Surrogate-model predictions for real and hypothetical materials (not simulated directly)

We ran ML-DFT-r2SCAN on CsBS2O8 (P2/c) and found that its average phonon frequency ⟨ω⟩ is 553 cm^-1. We ran ML-DFT-r2SCAN on YCu2Ga3 (P6/mmm) and found that its atomisation energy per atom is 3.8 eV atom⁻¹. We ran ML-DFT-r2SCAN on V$_{3}$IrTe$_{6}$ (vanadium iridium telluride) (R$\bar{3}$) and found that its maximum spin moment within an atomic sphere is 2.0 μ_B. We ran ML-DFT-r2SCAN on Ac$_{2}$NiSi (actinium nickel silicide) (Amm2) and found that its density ρ is 8.1 g/cm3. We ran ML-r2SCAN+rVV10 on K$_{3}$AlP$_{2}$ (potassium aluminum phosphide) (Ibam) and found that its average phonon frequency ⟨ω⟩ is 175 cm^-1. We ran ML-DFT-r2SCAN on intermetallic MgRhCu$_{2}$ (Pmmn) and found that its imaginary part of the interband dielectric function at 0.5 eV is 51. We ran ML-DFT-r2SCAN on Li$_{3}$CrS$_{4}$ (lithium chromium sulfide) (Im$\bar{3}$m) and found that its imaginary part of the interband dielectric function at 1 eV is 4.9. We ran ML-r2SCAN+rVV10 and r2SCAN on ordered In$_{0.25}$Al$_{0.75}$Te (P6$_{3}$mc) and found that its hole Fröhlich coupling constant is 0.4. When the Ba$_{Cs}$ defect in Cs$_{3}$IO$_{5}$ (Cmcm) is calculated with ML-r2SCAN with HSE06 band edges (remark: further charges may be stable), the donor level (+1/0) below E$_{c}$ is 1.1 eV. We ran ML-r2SCAN+U on Li$_{2}$Mg$_{3}$H$_{2}$Se$_{5}$O$_{16}$ (Immm) and found that its predicted smallest direct gap is 4.7 eV. When rhombohedral Ce₂AuS (R3̄m) is calculated with ML-DFT-r2SCAN, the 44 component of the elastic stiffness tensor in Voigt notation is 35 GPa. When MgAg(100) (Pm$\bar{3}$m) on top of Cu(100) (Fm$\bar{3}$m), lattice match 2 is calculated with ML-r2SCAN+rVV10, the work function of MgAg minus that of Cu is -0.5 eV. We ran ML-DFT-r2SCAN on intermetallic Rb$_{2}$Y$_{5}$Al$_{3}$Fe$_{5}$ (P4/mmm) and found that its largest atomic magnetic moment is 2.6 μ_B. When Ca5La2NiPd (F-43m) is calculated with ML-DFT-r2SCAN, the figure of merit ρ$_{0λ}$ is 42 ×10⁻¹⁶ Ω m². We ran ML-DFT-r2SCAN on Y3Ir (P63/mmc) and found that its figure of merit ρ$_{0λ}$ is 25 ×10⁻¹⁶ Ω m². We ran ML-r2SCAN+rVV10 shifted to the HSE06 gap on Rb$_{2}$CuAuS$_{4}$ (rubidium copper gold sulfide) (Amm2) and found that its refractive index along the c axis at 589 nm is 2.5. We ran ML-DFT-HSE06 on Na$_{3}$Sb (sodium antimonide) (P6$_{3}$/mmc) and found that its electronic contribution to the polarizability is 18 Å³ per formula unit. We ran ML-DFT-r2SCAN on intermetallic Al$_{4}$Co$_{9}$CuRh$_{5}$ (R$\bar{3}$) and found that its 11 component of the elastic stiffness tensor in Voigt notation is 330 GPa. We ran ML-DFT-r2SCAN on intermetallic Sc$_{3}$Pt$_{7}$Rh$_{5}$W (P4/mmm) and found that its universal anisotropic index is 0.3. When SrTi$_{3}$Al$_{2}$Si$_{3}$Rh$_{3}$ (P$\bar{4}$2m) is calculated with ML-DFT-r2SCAN, the universal anisotropic index is 0.4. When FeCoRh$_{2}$As$_{8}$ (iron cobalt rhodium arsenide) (P2/m) is calculated with ML-DFT-r2SCAN, the magnetisation μ$_{0M}$ is 0.01 T. We ran ML-DFT-r2SCAN on Ti$_{2}$TeP$_{3}$ (P$\bar{4}$m2) and found that its atomisation energy per atom is 4.3 eV atom⁻¹. We ran ML-DFT-r2SCAN on Ag$_{2}$(NO$_{3}$)Cl (Pnma) and found that its electron effective mass along c is 2.7 m0. When BaAl2 (P-3m1) is calculated with ML-DFT-r2SCAN, the reflectance at a wavelength of 650 nm is 45 %.